1. ScRh (Cmcm): ML-r2SCAN atomisation energy per atom 5.68 eV/atom
2. CeSc2Tl3In6F19 (P1): ML-r2SCAN shifted to the HSE06 gap long-wavelength refractive index 1.99